# Estimates from a network trained on simulations (not first-principles results)

With ML-r2SCAN+rVV10, we obtain for amorphous Ti82Zr18 oxide (remark: a learned potential made the glass) a formation energy of -3.37 eV/atom.

Calculations on amorphous Sn74W18Ga8 oxide with ML-r2SCAN+rVV10 (remark: a learned potential made the glass) yield a formation energy of -1.84 eV/atom.

Calculations on glassy B15Fe75P10 with ML-r²SCAN (remark: a learned potential made the glass) yield a formation energy of -0.05 eV/atom.

With ML-r2SCAN+rVV10, we obtain for La0.85Ta0.15O1.65 glass (remark: a learned potential made the glass) a formation energy of -3.63 eV/atom.

Calculations on amorphous Pb63La29Bi8 oxide with ML-r2SCAN+rVV10 (remark: a learned potential made the glass) yield a formation energy of -1.96 eV/atom.

Calculations on Bi0.42Si0.35Lu0.23O1.675 glass with ML-r2SCAN+rVV10 (remark: a learned potential made the glass) yield a formation energy of -2.55 eV/atom.

With ML-r2SCAN+rVV10, we obtain for amorphous Ge41Sb35Se24 (remark: a learned potential made the glass) a formation energy of 0.04 eV/atom.

With ML-r2SCAN+rVV10, we obtain for Al0.48Hf0.36Si0.16O1.76 glass (remark: a learned potential made the glass) a formation energy of -3.36 eV/atom.